Surrogate-model predictions

Task: estimate the estimated HSE06 result for interstitial vanadium neighboring Nb replacing Si in zinc-blende Si₀.₅Ge₀.₅ (ordered arrangement of the alloy atoms).
Answer: binding energy (positive if they attract) (Nb_Si(+1) + vanadium_i(+1) → Nb_Si–vanadium_i(+2)) 0.39 eV